Surrogate-model predictions

Q: What does ML-predicted r2SCAN+rVV10 give for a film of titanium aluminide (101) [P4/mmm] on barium magnesium tungstate (110) [Fm3̄m] (remark: this method failed a lab check: work of separation)?
A: The work of separation is 1.7 J/m2.

Task: estimate the ML-predicted r2SCAN+rVV10 result for Zr-ended strontium zirconate (010) with a cadmium (0001) overlayer (remark: this method failed a lab check: a work of adhesion's change between two substrates).
Answer: work of separation 0.7 J/m2

Q: What does ML-predicted r2SCAN+rVV10 give for a film of tantalum monoboride (001) [Cmcm] on ScPdSb (110) [F4̄3m] (remark: this method failed a lab check: work of separation)?
A: The work of separation is 2.7 J/m2.

Q: What does ML-predicted r2SCAN+rVV10 give for Pn-3m Cu2O(110) on P4/nmm BaZrN2(001)?
A: The work of separation is 2.2 J/m2.

Task: estimate the ML-predicted r2SCAN+rVV10 result for a film of gallium arsenide (110) [F4̄3m] on magnesium aluminate (100) [Fd3̄m].
Answer: work of separation 1.9 J/m2

Task: estimate the ML-predicted r2SCAN+rVV10 result for a film of zinc chromite (100) [Fd3̄m] on cesium bromide (110) [Pm3̄m].
Answer: work of separation 0.6 J/m2

Task: estimate the ML-predicted r2SCAN+rVV10 result for a film of ZrRu (110) [Pm3̄m] on tricalcium tungstate (101̄) [P2₁/c] (remark: this method failed a lab check: work of separation).
Answer: work of separation 2.5 J/m2

Q: What does ML-predicted r2SCAN+rVV10 give for a film of Ti₂GaN (0001) [P6₃/mmc] on cadmium diarsenide (100) [I4₁22] (remark: this method failed a lab check: work of separation)?
A: The work of separation is 3.3 J/m2.

Q: What does ML-predicted r2SCAN+rVV10 give for aluminum phosphate (101̄2) with a rhenium (0001) overlayer (remark: this method failed a lab check: a work of adhesion's change between two substrates)?
A: The work of separation is 1 J/m2.

Task: estimate the ML-predicted r2SCAN+rVV10 result for a film of copper aluminum ditelluride (001) [I4̄2d] on aluminum antimonide (100) [F4̄3m].
Answer: work of separation 1.9 J/m2

Q: What does ML-predicted r2SCAN+rVV10 give for a film of YNi₂ (110) [Fd3̄m] on dicalcium silicate (010) [Pnma] (remark: this method failed a lab check: work of separation)?
A: The work of separation is 1.5 J/m2.

Q: What does ML-predicted r2SCAN+rVV10 give for a film of Hf₅Ge₃ (101̄0) [P6₃/mcm] on bismuth sulfide (100) [Pnma] (remark: this method failed a lab check: work of separation)?
A: The work of separation is 2.6 J/m2.